Machine-learning estimates for possibly hypothetical materials (not first-principles results).

Crystal & Symmetry & Theory & Electronic permittivity \\
\hline
CaAg2F8 & I422 & ML-HSE & 2.56 \\